{"formula": "Sr3Fe2(SO3)6", "sg": "Cmcm", "xc": "ML-HSE", "electronic permittivity": 2.9}
{"formula": "NiGe32Si31(211) surface", "sg": "#215", "xc": "ML-r²SCAN", "surface energy [J/m²]": 1.4}
{"formula": "junction between AlAs0.5625Sb0.4375 and In0.375Al0.625As on GaSb(001)", "xc": "ML-HSE06 + spin-orbit coupling", "remark": "this method failed a lab check", "hole barrier from the first layer into the second [eV]": 0.1}
{"formula": "ZnCa2Se3", "sg": "#9", "case": "Se_Zn, at the allowed chemical potentials that minimize its formation energy", "xc": "ML-r2SCAN with HSE06 band edges", "remark": "further charges may be stable", "formation energy with Fermi level in mid gap [eV]": 1.4}